{"compound": "BaSrTaF7", "space_group": "P21/c", "method": "ML-HSE", "estimated bandgap [eV]": 2.44}
{"compound": "Mg4TeSe3", "space_group": "R3m", "method": "ML-G0W0 with spin-orbit coupling", "estimated bandgap [eV]": 3.06}
{"compound": "SrYInGeS6", "space_group": "I41md", "method": "ML-HSE06+D3", "estimated bandgap [eV]": 2.95}
{"compound": "Li3Ca2USe6", "space_group": "C2/m", "method": "ML-HSE", "estimated bandgap [eV]": 2.33}
{"compound": "Ir5ZnTe", "space_group": "C2", "method": "ML-HSE", "estimated bandgap [eV]": 0.00}
{"compound": "ZrP2", "space_group": "P21/c", "method": "ML-HSE", "estimated bandgap [eV]": 0.00}
{"compound": "Y3VO7", "space_group": "Amm2", "method": "ML-HSE", "estimated bandgap [eV]": 3.63}
{"compound": "ZnSeSO7", "space_group": "C2", "method": "ML-HSE", "estimated bandgap [eV]": 4.87}
{"compound": "C18H20Mo2O4Se2", "space_group": "P-1", "method": "ML-HSE", "estimated bandgap [eV]": 3.05}
{"compound": "Nb(PF6)F4", "space_group": "P-1", "method": "ML-GW (G0W0@r²SCAN)", "estimated bandgap [eV]": 10.18}
{"compound": "Ba4SiSe2", "space_group": "I-42d", "method": "ML-HSE", "estimated bandgap [eV]": 1.02}
{"compound": "SrInAg2Sb2Se2I", "space_group": "P21/c", "method": "ML-HSE", "estimated bandgap [eV]": 0.89}
{"compound": "GeSi7", "space_group": "P-43m", "method": "ML-GW (G0W0@r²SCAN)", "estimated bandgap [eV]": 1.11}
{"compound": "Na7NbO6", "space_group": "P213", "method": "ML-HSE", "estimated bandgap [eV]": 3.96}
{"compound": "C17H12B2", "space_group": "P-1", "method": "ML-HSE", "estimated bandgap [eV]": 3.29}
{"compound": "Cd3UN4", "space_group": "P2/c", "method": "ML-HSE", "estimated bandgap [eV]": 1.99}